Task: estimate the ML-r2SCAN result for CaMgPtSn [Cmc21].
Answer: ω_p 3.79 eV

Q: What does ML-r2SCAN give for rhombohedral Sr2Si5Tc6AsAu4 [R-3m, no. 166]?
A: The ω_p is 2.89 eV.

Q: What does ML-r2SCAN give for orthorhombic VMn2Te [Pnma, no. 62]?
A: The ω_p is 2.02 eV.

Q: What does ML-r2SCAN give for Ca4AgIn3 [P4/mmm]?
A: The ω_p is 5.39 eV.

Task: estimate the ML-r2SCAN+rVV10 result for UCu2 [Cmce].
Answer: ω_p 2.19 eV

Task: estimate the ML-r2SCAN result for orthorhombic ordered Hf0.5Zr0.5Pd [Amm2, no. 38].
Answer: ω_p 3.45 eV

Task: estimate the ML-r2SCAN result for LaRh4As3 [P4/mmm].
Answer: ω_p 3.54 eV

Q: What does ML-r2SCAN give for tetragonal RuMg2Zn [P4/mmm, no. 123]?
A: The ω_p is 4.99 eV.

Task: estimate the ML-r2SCAN result for cubic IrCo2Zn [Fm-3m, no. 225].
Answer: ω_p 5.68 eV

Task: estimate the ML-r2SCAN+rVV10 result for tetragonal K3Hf2Bi14 [P4/nmm, no. 129].
Answer: ω_p 3.38 eV

Q: What does ML-r2SCAN+U give for tetragonal TiTa2O3 [P4/mmm, no. 123]?
A: The ω_p is 3.86 eV.

Q: What does ML-r2SCAN give for orthorhombic Ca3Au2Ge3 [Cmcm, no. 63]?
A: The ω_p is 3.17 eV.

Q: What does ML-r2SCAN give for orthorhombic Nb2ReRuAu2 [Pmma, no. 51]?
A: The ω_p is 3.91 eV.

Q: What does ML-r2SCAN give for Mg2Ga7Fe3Pt9 [P4/mmm]?
A: The ω_p is 4.07 eV.

Q: What does ML-r2SCAN give for monoclinic Hf3ZrCr15Ga5N20 [C2/m, no. 12]?
A: The intraband plasma energy at the r2SCAN level is 1.48 eV.

Task: estimate the ML-r2SCAN result for hexagonal ordered Hf0.25Zr0.75 [P63/mmc, no. 194].
Answer: ω_p 3.95 eV

Q: What does ML-r2SCAN give for orthorhombic TbZrSi2 [Cmcm, no. 63]?
A: The ω_p is 3.28 eV.

Q: What does ML-r2SCAN give for orthorhombic BaN4 [Pnma, no. 62]?
A: The ω_p is 2.49 eV.

Q: What does ML-r2SCAN give for monoclinic Y2Ag3SnS6 [C2/m, no. 12]?
A: The ω_p is 1.85 eV.

Q: What does ML-r2SCAN give for orthorhombic Sr3Pd3Sn8 [Pmm2, no. 25]?
A: The ω_p is 3.69 eV.

Task: estimate the ML-r2SCAN result for orthorhombic CaNi5P2 [Immm, no. 71].
Answer: ω_p 3.23 eV

Task: estimate the ML-r2SCAN result for orthorhombic Ti6In5Ir [Immm, no. 71].
Answer: ω_p 2.36 eV

Task: estimate the ML-r2SCAN result for Y6Nb3Si4Tc [Ibam].
Answer: ω_p 1.99 eV

Task: estimate the ML-r2SCAN result for tetragonal Ga6Bi8C3Se4S [P4/mmm, no. 123].
Answer: ω_p 3.48 eV

Task: estimate the ML-r2SCAN+rVV10 result for hexagonal Co2ClTe2 [P63/mmc, no. 194].
Answer: ω_p 2.24 eV

Q: What does ML-r2SCAN give for hexagonal Mg4Zr6Cu5Pd6 [P63/m, no. 176]?
A: The ω_p is 2.42 eV.

Q: What does ML-r2SCAN give for tetragonal BaW2Sn2 [I4/mmm, no. 139]?
A: The ω_p is 3.23 eV.

Task: estimate the ML-r2SCAN result for LaY14Sc [P4/mmm].
Answer: ω_p 1.98 eV

Task: estimate the ML-r2SCAN result for hexagonal Ca9Ho3Cu4Sn14 [P-6m2, no. 187].
Answer: ω_p 2.46 eV

Task: estimate the ML-r2SCAN result for Zr2FeRu [F-43m].
Answer: ω_p 3.41 eV

Task: estimate the ML-r2SCAN result for tetragonal Ca2MgAu4Sn3 [P-4m2, no. 115].
Answer: ω_p 5.01 eV

Q: What does ML-r2SCAN give for tetragonal Al2TlRh6Pb6 [P4/mmm, no. 123]?
A: The ω_p is 3.38 eV.